| formula | method | unrelaxed W_sep [J m-2] |
|---|---|---|
| NbS2–WSi2N4 monolayer interface | ML-r2SCAN+rVV10 | 0.3 |
| W(110)–SnSe2 monolayer interface | ML-r2SCAN+rVV10 | 6.3 |
| Mo(110)–SnS2 monolayer interface | ML-r2SCAN+rVV10 | 7.7 |
| NiSi2(110)–PtS2 monolayer interface | ML-r2SCAN+rVV10 | 0.5 |
| Tl(0001)–SnS2 monolayer interface | ML-r2SCAN+rVV10 | 0.6 |
| PtTe2–WS2 monolayer interface | ML-r2SCAN+rVV10 | 0.3 |
| monolayer antimonene on Pb(111) | ML-r2SCAN+rVV10 | 0.4 |
| monolayer GeS on ZrSiSe | ML-r2SCAN+rVV10 | 0.3 |
| 1T-TaS2–h-BN monolayer interface | ML-r2SCAN+rVV10 | 0.3 |
| Zn(0001)–PdSe2 monolayer interface | ML-r2SCAN+rVV10 | 0.5 |
| Td-WTe2–WSSe monolayer (S side down) interface | ML-r2SCAN+rVV10 | 0.3 |
| Rh(100)–SnSe monolayer interface | ML-r2SCAN+rVV10 | 3.1 |